ML-DFT-r2SCAN predicts that the interface between largely disordered Mg3Nb and a-Al2O3 (remark: a learned potential made the glass; this method failed a lab check) has an EWF of 3.40 eV.
ML-DFT-r2SCAN predicts that Re3La on amorphous ZrO2 with 4.5 O/nm² between them (remark: a learned potential made the glass; this method failed a lab check) has an EWF of 3.58 eV.
ML-DFT-r2SCAN predicts that the interface between crystalline W3Sc and a-HfO2 (remark: a learned potential made the glass; this method failed a lab check) has an EWF of 3.72 eV.
ML-DFT-r2SCAN gives crystalline Ti3ZrC4 on amorphous HfSiO4 with 4.5 O/nm² between them (remark: a learned potential made the glass; this method failed a lab check) an EWF of 3.86 eV.
ML-DFT-r2SCAN gives the interface between crystalline Hf3ZrN4 and a-ZrO2 (remark: a learned potential made the glass; this method failed a lab check) an EWF of 3.46 eV.
ML-DFT-r2SCAN gives the interface between MgSc and a-HfO2 (remark: a learned potential made the glass; this method failed a lab check) an EWF of 3.29 eV.
ML-DFT-r2SCAN predicts that the interface between Cd3Ta and a-HfSiO4 (remark: a learned potential made the glass; this method failed a lab check) has an EWF of 3.98 eV.
ML-DFT-r2SCAN predicts that the interface between crystalline Ti3BeN4 and a-HfO2 (remark: a learned potential made the glass; this method failed a lab check) has an EWF of 3.73 eV.
ML-DFT-r2SCAN predicts that the interface between largely disordered HfSr and a-HfSiO4, with 7 interfacial O atoms per nm² (remark: a learned potential made the glass; this method failed a lab check) has an EWF of 3.55 eV.
ML-DFT-r2SCAN predicts that the interface between NiZn and a-SiO2 (remark: a learned potential made the glass; this method failed a lab check) has an EWF of 3.93 eV.
ML-DFT-r2SCAN predicts that the interface between Ir3Tl and a-ZrO2 (remark: a learned potential made the glass; this method failed a lab check) has an EWF of 4.37 eV.
ML-DFT-r2SCAN predicts that the interface between crystalline Pb3Zn and a-HfO2, with 4.5 interfacial O atoms per nm² (remark: a learned potential made the glass; this method failed a lab check) has an EWF of 4.77 eV.
ML-DFT-r2SCAN gives the interface between MgPt and a-SiO2 (remark: a learned potential made the glass; this method failed a lab check) an EWF of 3.52 eV.
ML-DFT-r2SCAN predicts that Ag3Ir on amorphous SiO2 (remark: a learned potential made the glass; this method failed a lab check) has an EWF of 4.01 eV.
ML-DFT-r2SCAN predicts that the interface between AlSr and a-ZrO2, with 7 interfacial O atoms per nm² (remark: a learned potential made the glass; this method failed a lab check) has an EWF of 3.52 eV.
ML-DFT-r2SCAN gives the interface between N3W and a-HfO2 (remark: a learned potential made the glass; this method failed a lab check) an EWF of 4.26 eV.
ML-DFT-r2SCAN predicts that the interface between crystalline Hf3Ti and a-Al2O3, with 4.5 interfacial O atoms per nm² (remark: a learned potential made the glass; this method failed a lab check) has an EWF of 3.55 eV.
ML-DFT-r2SCAN gives the interface between crystalline TiMoC2 and a-Al2O3 (remark: a learned potential made the glass; this method failed a lab check) an EWF of 4.16 eV.
ML-DFT-r2SCAN gives Ta3Pb on amorphous ZrO2 (remark: a learned potential made the glass; this method failed a lab check) an EWF of 4.11 eV.
ML-DFT-r2SCAN gives the interface between Fe3Ta and a-Al2O3 (remark: a learned potential made the glass; this method failed a lab check) an EWF of 4.11 eV.
ML-DFT-r2SCAN predicts that the interface between Ta3Pt and a-ZrO2, with 4.5 interfacial O atoms per nm² (remark: a learned potential made the glass; this method failed a lab check) has an EWF of 4.00 eV.
ML-DFT-r2SCAN gives the interface between Os3Cd and a-HfO2 (remark: a learned potential made the glass; this method failed a lab check) an EWF of 3.98 eV.
ML-DFT-r2SCAN predicts that the interface between Sr3Fe and a-ZrO2, with 4.5 interfacial O atoms per nm² (remark: a learned potential made the glass; this method failed a lab check) has an EWF of 3.49 eV.
ML-DFT-r2SCAN gives the interface between crystalline PdBa and a-ZrO2 (remark: a learned potential made the glass; this method failed a lab check) an EWF of 3.51 eV.